Estimates for ideal, clean interfaces

Within ML-r2SCAN+rVV10, F-43m InAs(100) on I4/mcm Ba3TiS5(001) is found to have a work of separation of 0.88 J m⁻².
TaSi<sub>2</sub>(0001) [P6<sub>4</sub>22]/Bi<sub>3</sub>Se<sub>4</sub>(0001) [R-3m] was studied in ML-r2SCAN+rVV10, where its work of separation equals 1.38 J m⁻².
Within ML-r2SCAN+rVV10, ScSe(100) [Fm-3m]/CoGa<sub>3</sub>(100) [P4<sub>2</sub>/mnm] is found to have a work of separation of 1.39 J m⁻².
I4/mcm Pt3Ge(101) on P4/mcc NbTe4(100) was studied in ML-r2SCAN+rVV10, where its work of separation equals 1.34 J m⁻².
In(110) [I4/mmm]/Mo(111) [Im-3m] was studied in ML-r2SCAN+rVV10, where its work of separation equals 2.92 J m⁻².
Within ML-r2SCAN+rVV10, Fm-3m Pd(110) on Fm-3m MgO(100) (remark: this method failed a lab check: work of separation) is found to have a work of separation of 1.14 J m⁻².
Within ML-r2SCAN+rVV10, Pm-3m SrMg(110) on P4132 Ta3Al2C(100) is found to have a work of separation of 2.31 J m⁻².
Po(100) [Pm-3m]/Mn<sub>2</sub>Au(001) [I4/mmm] was studied in ML-r2SCAN+rVV10, where its work of separation equals 2.07 J m⁻².
Within ML-r2SCAN+rVV10, P42/nmc HfO2(100) on R3m GeTe(11-20) is found to have a work of separation of 0.61 J m⁻².
Within ML-r2SCAN+rVV10, I4/mcm CuAl2(110) on F-43m NiMnSb(100) is found to have a work of separation of 2.97 J m⁻².
InGaP<sub>2</sub>(100) [P-4m2] [zincblende (110)]/Pb<sub>2</sub>ZrTiO<sub>6</sub>(110) [I4mm] [perovskite (100)] was studied in ML-r2SCAN+rVV10, where its work of separation equals 0.79 J m⁻².
InAs(110) [F-43m]/FeGa<sub>3</sub>(101) [P4<sub>2</sub>/mnm] was studied in ML-r2SCAN+rVV10, where its work of separation equals 1.87 J m⁻².
Within ML-r2SCAN+rVV10, VB(010) [Cmcm]/YbPd(111) [Pm-3m] is found to have a work of separation of 3.42 J m⁻².
P-6m2 MoP(10-10) on Fm-3m Ir(110) was studied in ML-r2SCAN+rVV10, where its work of separation equals 4.39 J m⁻².
Within ML-r2SCAN+rVV10, AuSn<sub>4</sub>(001) [Ccce]/SiO<sub>2</sub>(001) [I-42d] (remark: this method failed a lab check: work of separation) is found to have a work of separation of 0.95 J m⁻².
Ru<sub>2</sub>Si(001) [Pnma]/CaZn<sub>2</sub>P<sub>2</sub>(10-11) [P-3m1] was studied in ML-r2SCAN+rVV10 (remark: this method failed a lab check: work of separation), where its work of separation equals 1.85 J m⁻².
Within ML-r2SCAN+rVV10, Im-3m Mo(100) on Pm-3m LaPd3(100) is found to have a work of separation of 4.19 J m⁻².
FeAl<sub>3</sub>Si<sub>2</sub>(110) [Pbcn]/RbNdSe<sub>2</sub>(10-14) [R-3m] was studied in ML-r2SCAN+rVV10 (remark: this method failed a lab check: work of separation), where its work of separation equals 0.89 J m⁻².
Within ML-r2SCAN+rVV10, Cmcm CrB(010) on Fm-3m LaSb(100) is found to have a work of separation of 2.32 J m⁻².
AlPO<sub>4</sub>(10-10) [P3<sub>1</sub>21]/CaMoO<sub>4</sub>(101) [I4<sub>1</sub>/a] was studied in ML-r2SCAN+rVV10, where its work of separation equals 0.89 J m⁻².
Within ML-r2SCAN+rVV10, P6/mmm SrAg5(10-10) on Fm-3m PbTe(100) (remark: this method failed a lab check: work of separation) is found to have a work of separation of 1.08 J m⁻².
Within ML-r2SCAN+rVV10, Nb<sub>4</sub>O<sub>5</sub>(100) [P4<sub>2</sub>/nmc]/Bi(01-12) [R-3m] is found to have a work of separation of 1.91 J m⁻².
Within ML-r2SCAN+rVV10, HfSi(210) [Pnma]/TmAu(100) [Pm-3m] is found to have a work of separation of 2.73 J m⁻².
Within ML-r2SCAN+rVV10, TaB(010) [Cmcm]/MnPt(001) [P4/mmm] is found to have a work of separation of 4.82 J m⁻².